Predictions of a model fitted to DFT for real and hypothetical materials (not calculations):

ML-DFT-r2SCAN predicts that a neutral zinc vacancy in tetragonal Ag2 Pd2 Zn1 (I4/mmm, No. 139) (Zn-rich) has a formation energy of 1.86 eV.